# ML estimates for materials that may not exist (not simulated directly)

We ran ML-DFT-r2SCAN on calcium lanthanum oxide (Ca3La2O6) in C2/m, No. 12 and found that its modulus of rigidity is 48.2 GPa.

When silver tin phosphide (Ag3Sn5P6) in I-43m, No. 217 is calculated with ML-DFT-r2SCAN, the modulus of rigidity is 29.5 GPa.

When Cd2TeO4 in P4_122, No. 91 is calculated with ML-r2SCAN+rVV10, the modulus of rigidity is 25.3 GPa.

We ran ML-DFT-r2SCAN on Lu2SeCl4 in P-1, No. 2 and found that its modulus of rigidity is 7.5 GPa.

We ran ML-DFT-r2SCAN on Hf3Rh2Pb2 in I4/mmm and found that its modulus of rigidity is 22.2 GPa.

We ran ML-DFT-r2SCAN on LaYZr2Fe2Ge5 in P4/nmm and found that its modulus of rigidity is 62 GPa.

When Mn2VP6W3O27 in Pmma, No. 51 is calculated with ML-r2SCAN+U, the modulus of rigidity is 45.8 GPa.

We ran ML-DFT-r2SCAN on Al2GaK4Si3O12Br in Cc, No. 9 and found that its modulus of rigidity is 29.2 GPa.